Estimated by a model fitted to DFT

Q: What does ML-predicted r2SCAN+rVV10 give for Ti3AlC (111) [Pm-3m] on CuAl (001) [C2/m]?
A: The work of interfacial separation is 3.33 J/m^2.

Task: estimate the ML-predicted r2SCAN+rVV10 result for Mo2GaC (0001) [P6_3/mmc] on GeSe (001) [Pnma] (remark: this method failed a lab check: work of separation).
Answer: work of interfacial separation 2.86 J/m^2

Task: estimate the ML-predicted r2SCAN+rVV10 result for P-3m1 MgO2H2(0001) on P-3m1 MgAl2C2(10-11).
Answer: work of interfacial separation 0.77 J/m^2

Q: What does ML-predicted r2SCAN+rVV10 give for P63/mmc Pm(0001) on F-43m InSb(111)A (remark: this method failed a lab check: work of separation)?
A: The work of interfacial separation is 2.2 J/m^2.

Task: estimate the ML-predicted r2SCAN+rVV10 result for NbRh3 (100) [Pm-3m] on Mo3Si (110) [Pm-3n].
Answer: work of interfacial separation 5.09 J/m^2

Task: estimate the ML-predicted r2SCAN+rVV10 result for Im-3m Cr(111) on P42/mnm RuO2(101).
Answer: work of interfacial separation 4.52 J/m^2

Q: What does ML-predicted r2SCAN+rVV10 give for P-421m BaS3(100) on I4/mmm Bi2O2Se(112)?
A: The work of interfacial separation is 0.39 J/m^2.

Q: What does ML-predicted r2SCAN+rVV10 give for P4/mmm MnIr(112) on R-3m B6P(10-11) (remark: this method failed a lab check: work of separation)?
A: The work of interfacial separation is 3.71 J/m^2.

Q: What does ML-predicted r2SCAN+rVV10 give for the AgMg (110)/TaN-terminated TaN (11−21) (ε-TaN structure) interface (remark: this method has passed no lab check, and failed one on pairs that react)?
A: The work of separation (WoS) is 2.16 J/m^2.

Task: estimate the ML-predicted r2SCAN+rVV10 result for CoSi2 (111) [Fm-3m] on ZnF2 (100) [P4_2/mnm] (remark: this method failed a lab check: work of separation).
Answer: work of interfacial separation 0.57 J/m^2

Task: estimate the ML-predicted r2SCAN+rVV10 result for CaSnO3 (01-12) [R-3] on Sr2Nb2O7 (010) [Cmc2_1].
Answer: work of interfacial separation 0.98 J/m^2

Q: What does ML-predicted r2SCAN+rVV10 give for Cs2TeCl6 (110) [Fm-3m] on CdS (110) [F-43m]?
A: The work of interfacial separation is 0.17 J/m^2.